ML-r2SCAN predicts that a Cu3Sb gate on HfO2 (remark: a learned potential made the glass) has a rigid work of separation of 0.44 J/m^2.

ML-r2SCAN+rVV10 gives PdSi(101) on top of CdSiAs2(110) (remark: this method failed a lab check) a W_sep of 1.44 J/m^2.